## amorphous Co63Fe17B20
ML-DFT (r2SCAN) results
remark: a learned potential made the glass
mass density ρ$_{m}$: 8.15 g/cm3

## amorphous Al–Si–Hf–La–O–N (15.8 at.% Al, 11.7 at.% Si, 8.3 at.% Hf, 1.9 at.% La, 54.3 at.% O and 8.1 at.% N)
ML-r²SCAN+rVV10 results
remark: a learned potential made the glass
mass density ρ$_{m}$: 4.72 g/cm3

## amorphous La–Si–O–N (26.7 at.% La, 12.6 at.% Si, 51.6 at.% O and 9.1 at.% N)
ML-r²SCAN+rVV10 results
remark: a learned potential made the glass
mass density ρ$_{m}$: 5.44 g/cm3

## amorphous Zn–Si–Ge–O (22.4 at.% Zn, 11 at.% Si, 7.3 at.% Ge and 59.2 at.% O)
ML-r²SCAN+rVV10 results
remark: a learned potential made the glass
mass density ρ$_{m}$: 4.27 g/cm3

## amorphous Sn52Zn28Se20 oxide
ML-r²SCAN+rVV10 results
remark: a learned potential made the glass
mass density ρ$_{m}$: 5.92 g/cm3

## amorphous Nb–Si–Ca–O (16.5 at.% Nb, 10.4 at.% Si, 5.5 at.% Ca and 67.6 at.% O)
ML-r²SCAN+rVV10 results
remark: a learned potential made the glass
mass density ρ$_{m}$: 3.61 g/cm3

## amorphous Si80Hf20 oxide
ML-r²SCAN+rVV10 results
remark: a learned potential made the glass
mass density ρ$_{m}$: 3.38 g/cm3

## amorphous In–Sn–Si–O (23.5 at.% In, 7.4 at.% Sn, 6.3 at.% Si and 62.8 at.% O)
ML-r²SCAN+rVV10 results
remark: a learned potential made the glass
mass density ρ$_{m}$: 6.09 g/cm3

## FeWAl glass (atomic ratio Fe:W:Al = 48:46:6)
ML-DFT (r2SCAN) results
remark: a learned potential made the glass
mass density ρ$_{m}$: 13.63 g/cm3

## BiGeAs glass (atomic ratio Bi:Ge:As = 75:19:6)
ML-r²SCAN+rVV10 results
remark: a learned potential made the glass
mass density ρ$_{m}$: 7.30 g/cm3

## amorphous Al–Ta–Hf–O (22.2 at.% Al, 10.6 at.% Ta, 2.5 at.% Hf and 64.7 at.% O)
ML-r²SCAN+rVV10 results
remark: a learned potential made the glass
mass density ρ$_{m}$: 5.59 g/cm3

## amorphous ZrSiSbTe (atomic ratio Zr:Si:Sb:Te = 11:20:49:20)
ML-r²SCAN+rVV10 results
remark: a learned potential made the glass
mass density ρ$_{m}$: 5.42 g/cm3

## amorphous Ge–Ba–Si–O–N (33.2 at.% Ge, 3.6 at.% Ba, 3.2 at.% Si, 27 at.% O and 33 at.% N)
ML-r²SCAN+rVV10 results
remark: a learned potential made the glass
mass density ρ$_{m}$: 4.70 g/cm3

## amorphous Co53Zn47 oxynitride with 25% N
ML-r²SCAN+rVV10 results
remark: a learned potential made the glass
mass density ρ$_{m}$: 5.49 g/cm3

## FeCrB glass (atomic ratio Fe:Cr:B = 59:8:33)
ML-DFT (r2SCAN) results
remark: a learned potential made the glass
mass density ρ$_{m}$: 7.00 g/cm3

## amorphous Zr52La48 oxynitride with 47% N
ML-r²SCAN+rVV10 results
remark: a learned potential made the glass
mass density ρ$_{m}$: 5.83 g/cm3

## CoSiP glass (atomic ratio Co:Si:P = 69:21:10)
ML-DFT (r2SCAN) results
remark: a learned potential made the glass
mass density ρ$_{m}$: 7.56 g/cm3

## amorphous Hf–B–O–N (25.4 at.% Hf, 10.9 at.% B, 56.7 at.% O and 7 at.% N)
ML-r²SCAN+rVV10 results
remark: a learned potential made the glass
mass density ρ$_{m}$: 7.86 g/cm3

## amorphous Si–Zr–O (32.3 at.% Si, 1 at.% Zr and 66.7 at.% O)
ML-r²SCAN+rVV10 results
remark: a learned potential made the glass
mass density ρ$_{m}$: 2.28 g/cm3

## amorphous Sn75Al18Zn7 oxide
ML-r²SCAN+rVV10 results
remark: a learned potential made the glass
mass density ρ$_{m}$: 6.10 g/cm3

## amorphous Si–Ca–B–O (28.9 at.% Si, 4.9 at.% Ca, 1.4 at.% B and 64.8 at.% O)
ML-r²SCAN+rVV10 results
remark: a learned potential made the glass
mass density ρ$_{m}$: 2.36 g/cm3

## amorphous Al45Mg30Ti25 oxide
ML-r²SCAN+rVV10 results
remark: a learned potential made the glass
mass density ρ$_{m}$: 3.30 g/cm3

## amorphous AgZrGaSe (atomic ratio Ag:Zr:Ga:Se = 69:12:8:11)
ML-r²SCAN+rVV10 results
remark: a learned potential made the glass
mass density ρ$_{m}$: 8.58 g/cm3

## CoFeB glass (atomic ratio Co:Fe:B = 53:38:9)
ML-DFT (r2SCAN) results
remark: a learned potential made the glass
mass density ρ$_{m}$: 8.15 g/cm3